To the reader: each result here is what a machine-learned model estimates the named functional would give, not a calculation or measurement. Some random noise has been added.

The estimated r2SCAN number for the minimum segregation energy (interface minus semiconductor interior, at the most favourable site) of the N interstitial at the Lu5Si3/Ge(001) interface (remark: an idealized interface) is -3.6 eV.
Note on substitutional F on the O site and Sb occupying one O site in adjacent positions in the β-Ga2O3 lattice: defect binding energy (pair and separate parts all uncharged, positive means bound) with estimated HSE06 is about 1.4 eV.
Note that the estimated HSE06 overall cluster binding energy (all species neutral, positive when more stable than the fully separated parts) for the Se2GeV complex in silicon is 5.8 eV.
Estimated HSE06 puts the defect-pair binding energy (all species neutral, positive for attraction) for a complex of S occupying one O site and La at a site normally held by Sc at nearest-neighbour separation in bixbyite Sc2O3 at about 0.71 eV.
Density functional theory with estimated r2SCAN puts the segregation energy (final minus initial energy as the dopant leaves the semiconductor interior for the best interface site) for the Co interstitial sitting between the amorphous Zr0.9Al0.1O1.95 film and the Si(001) surface (remark: an idealized interface; a learned potential made the glass) at -0.3 eV.
In the case of Ge containing a single Te atom replacing Ge and a single Na interstitial as nearest neighbours, the binding energy (cost of moving the two defects far apart, all species neutral) from estimated HSE06 is 0.1 eV.
With estimated r2SCAN, the interface segregation energy (lowest-energy interface site minus semiconductor bulk site) for one Zn atom in an interstitial position at the Si(001) face beneath a layer of Ti2In5 (remark: an idealized interface) is about -2.6 eV.
